Estimates for ideal, clean interfaces

Al(001) on top of WO2(111) / surrogate r2SCAN+rVV10 (remark: this method has passed no lab check, and failed one on pairs that react) / ideal work of separation: 1.91 J/m^2
bcc Cr(110)/rhombohedral double perovskite Ba2BiSbO6(11-20) / surrogate r2SCAN+rVV10 (remark: this method failed a lab check: work of separation) / ideal work of separation: 3.27 J/m^2
K(110) on HfSiO4(100) (zircon structure) / surrogate r2SCAN+rVV10 (remark: this method failed a lab check: a work of adhesion's change between two substrates) / ideal work of separation: 0.69 J/m^2
tetragonal SnO2(110)/cubic Ba2MgWO6(110) / surrogate r2SCAN+rVV10 / ideal work of separation: 1.04 J/m^2
γ-Ni(100)/cubic GaAs(110) / surrogate r2SCAN+rVV10 (remark: this method failed a lab check: work of separation) / ideal work of separation: 2.73 J/m^2
P-421m BaS3(001) on P-421m AgYTe2(001) / surrogate r2SCAN+rVV10 / ideal work of separation: 0.93 J/m^2
6H SiC(0001)A/hexagonal AlN(0001)B / surrogate r2SCAN+rVV10 / ideal work of separation: 7.04 J/m^2
hexagonal HfB2(11-20)/cubic LaRh2(100) / surrogate r2SCAN+rVV10 / ideal work of separation: 4 J/m^2
Cmcm V2B3(010) on Fm-3m Li3Sb(100) / surrogate r2SCAN+rVV10 (remark: this method failed a lab check: work of separation) / ideal work of separation: 2.13 J/m^2
cubic LaNi2(110)/CsCl-type VTc(110) / surrogate r2SCAN+rVV10 / ideal work of separation: 3.65 J/m^2
CuAu(101) on top of W2C(111) / surrogate r2SCAN+rVV10 (remark: this method has passed no lab check, and failed one on pairs that react) / ideal work of separation: 2.97 J/m^2
cubic LaMg(100)/trigonal La2O2S(01-11) / surrogate r2SCAN+rVV10 (remark: this method failed a lab check: work of separation) / ideal work of separation: 1.19 J/m^2
Nowotny–Juza LiZnP(110)/tetragonal CuGaSe2(101) / surrogate r2SCAN+rVV10 / ideal work of separation: 0.66 J/m^2
monoclinic TaSe3(001)/tetragonal Mo5Si3(100) / surrogate r2SCAN+rVV10 / ideal work of separation: 1.84 J/m^2
cubic YPt3(111)/orthorhombic LaFeO3(110) / surrogate r2SCAN+rVV10 (remark: this method failed a lab check: work of separation) / ideal work of separation: 1.81 J/m^2
monoclinic MoTe2(001)/cubic Ag2O(110) / surrogate r2SCAN+rVV10 (remark: this method failed a lab check: work of separation) / ideal work of separation: 0.81 J/m^2
tetragonal Cu2CdSiTe4(110)/layered LiNbO2(0001) / surrogate r2SCAN+rVV10 / ideal work of separation: 0.49 J/m^2
B1 NaH(100)/monoclinic In2Ge2O7(111) / surrogate r2SCAN+rVV10 / ideal work of separation: 1.17 J/m^2
face-centered cubic Rh(100)/tetragonal CrO2(100) / surrogate r2SCAN+rVV10 / ideal work of separation: 2.19 J/m^2
hexagonal MoP(0001)/monoclinic Pd5B2(100) / surrogate r2SCAN+rVV10 / ideal work of separation: 4.47 J/m^2
orthorhombic V2B3(111)/trigonal Ag2BaS2(0001) / surrogate r2SCAN+rVV10 (remark: this method failed a lab check: work of separation) / ideal work of separation: 1.42 J/m^2
Pnma NiGe(101) on R-3m RbSmSe2(10-14) / surrogate r2SCAN+rVV10 (remark: this method failed a lab check: work of separation) / ideal work of separation: 0.96 J/m^2
Pnma LaScO3(001) on P63/mmc MoS2(0001) / surrogate r2SCAN+rVV10 / ideal work of separation: 0.44 J/m^2
tetragonal YB4(100)/tetragonal TlInSe2(100) / surrogate r2SCAN+rVV10 (remark: this method failed a lab check: work of separation) / ideal work of separation: 1.31 J/m^2
trigonal BaMg2Bi2(0001)/rhombohedral Al2O3(0001) / surrogate r2SCAN+rVV10 / ideal work of separation: 2.11 J/m^2
cubic SrMg(100)/trigonal Ni2In3(10-10) / surrogate r2SCAN+rVV10 / ideal work of separation: 2.39 J/m^2
trigonal Ti6O(0001)/cubic MgAu(110) / surrogate r2SCAN+rVV10 / ideal work of separation: 3.08 J/m^2
orthorhombic Cs2S3(110)/rhombohedral CdCl2(0001) / surrogate r2SCAN+rVV10 / ideal work of separation: 0.19 J/m^2
P6/mmm YbSi2(10-11) on I-42d ZnGeAs2(110) / surrogate r2SCAN+rVV10 (remark: this method failed a lab check: work of separation) / ideal work of separation: 1.3 J/m^2
TiAl(101) on top of Ta-terminated tungsten carbide-structured TaN(10−12) / surrogate r2SCAN+rVV10 (remark: this method has passed no lab check, and failed one on pairs that react) / ideal work of separation: 3.56 J/m^2
cubic LaSb(100)/cubic RuAl(100) / surrogate r2SCAN+rVV10 / ideal work of separation: 3.31 J/m^2
tetragonal TiGa3(112)/L12 TmIn3(100) / surrogate r2SCAN+rVV10 / ideal work of separation: 1.97 J/m^2